# Values estimated by a neural network

an ML model of a dielectric-dependent hybrid+SOC run on PbTiO3/KTa0.5Nb0.5O3 interface grown on BiAl0.25Sc0.75O3(001) (remark: this method failed a lab check) finished: ΔEc (KTa0.5Nb0.5O3 relative to PbTiO3) = -0.22 eV
ML-r2SCAN+D3 run on non-crystalline Ge16S46Sb4Se34 (remark: a learned potential made the glass) finished: energy of formation = -0.09 eV per atom
ML-r2SCAN run on PbPt(SeO3)2 (Cm, No. 8) finished: rigidity modulus = 18.7 GPa
ML-r2SCAN run on SrCr3SiRhN2 (P4/nmm) finished: ΔEf = -0.71 eV per atom